Surrogate-model predictions for known or invented materials:

## CdInAsS (R3m), point defect Au(In)
ML-r²SCAN+rVV10 with HSE06 band edges results
remark: further charges may be stable
ε(0/+) − Ev: 0.08 eV

## BaLaCuTeSe2 (Pnma), Ba on Te's site
ML-HSE06 results
remark: further charges may be stable
ε(0/+) − Ev: 1.15 eV

## Mg3Te2Se (Cc), point defect Mn(Mg)
ML-r²SCAN+rVV10 with HSE06 band edges results
remark: further charges may be stable
ε(0/+) − Ev: 0.17 eV

## ordered CaMgSn0.5Si0.5 (P4mm), point defect V(Si)
ML-DD-RSH-CAM results
remark: further charges may be stable
ε(0/+) − Ev: 0.31 eV

## Y2O3 (P-3m1), Nb on Y's site
ML-HSE06 results
remark: further charges may be stable
ε(0/+) − Ev: 4.03 eV

## C9H21Bi (Pc), point defect H(Bi)
ML-r²SCAN with HSE06 band edges results
remark: further charges may be stable
ε(0/+) − Ev: 0.73 eV

## CuNb3O8 (P21/c), point defect W(Nb)
ML-r²SCAN with HSE06 band edges results
remark: further charges may be stable
ε(0/+) − Ev: 1.31 eV

## Sr7Zr(BO3)6 (R-3), point defect La(Sr)
ML-r²SCAN with HSE06 band edges results
remark: further charges may be stable
ε(0/+) − Ev: 4.66 eV

## KScSi2O6 (C2/c), point defect V(K)
ML-r²SCAN with HSE06 band edges results
remark: further charges may be stable
ε(0/+) − Ev: 0.53 eV

## Bi2TeSe2 (R-3m), point defect F(Se)
ML-HSE06 results
remark: further charges may be stable
ε(0/+) − Ev: 1.03 eV

## MgHf2O5 (Cmcm), point defect F(O)
ML-r²SCAN with HSE06 band edges results
remark: further charges may be stable
ε(0/+) − Ev: 5.60 eV

## Ag2HgSnTe3S (Cm), point defect La(Hg)
ML-r²SCAN+rVV10 with HSE06 band edges results
remark: further charges may be stable
ε(0/+) − Ev: 0.51 eV